ML-HSE06+SOC gives the ZnSe–ZnSe1−xTex (x = 0.0625) heterointerface, pseudomorphic on ZnSe0.9375Te0.0625(001) (remark: this method failed a lab check) an electron barrier from the first layer into the second of 0.0 eV. ML-HSE06+SOC predicts that InAs/Cd0.5625Mg0.4375S0.6875Te0.3125 on Zn0.375Cd0.625Se(001) (remark: this method failed a lab check) has an electron barrier from the first layer into the second of 0.7 eV. ML-HSE06+SOC gives the InAs–AlAs1−xSbx (x = 0.75) heterointerface, pseudomorphic on GaAs0.125Sb0.875(110) (remark: this method failed a lab check) an electron barrier from the first layer into the second of 1.3 eV. ML-HSE06+SOC gives the Ge1−xSnx (x = 0.0625)–MgS1−xTex (x = 0.125) heterointerface, pseudomorphic on AlAs0.25P0.75(110) (remark: this method failed a lab check) an electron barrier from the first layer into the second of 0.5 eV.